Compound  Space group  Case  Method  Remark  Result
amorphous Zr40Hf32Si23Ta5 oxide  -  -  ML-r2SCAN+rVV10  a learned potential made the glass  ⟨CN_cation⟩ 5.8
B22P3Se4  No. 164  at a temperature of 300 K  ML-r2SCAN+rVV10  -  v_median of heat-carrying phonons 4.8 km s⁻¹
Gd3Sc3Ta3Co3Ni3Pd5  No. 160  -  ML-r2SCAN  -  logarithmic derivative of the magnetic moment with respect to volume 0.2
LaCo3W2  No. 191  -  ML-r2SCAN  -  smallest eigenvalue of the unscreened plasma frequency tensor 2.5 eV
LaNi3Sb  No. 74  -  ML-r2SCAN  -  σ_abs/V for a small spherical nanoparticle in water at λ = 400–700 nm 21 μm²/μm³
C16H18Cl2O2Hf  P-1  -  ML-r2SCAN+rVV10  -  E_form (SOC) -0.3 eV atom⁻¹
P-4m2 Si3Ge(112) [diamond structure (110)] on P-4m2 HgCdTe2(001) [zincblende (100)]  -  -  ML-r2SCAN+rVV10 with HSE06 band edges  -  conduction band offset of Si3Ge with respect to HgCdTe2 0.7 eV
Pmmn Ag3Sn(100) on Fddd Ag2SeO4(011)  -  -  ML-r2SCAN+rVV10  -  interfacial dipole energy -0.9 eV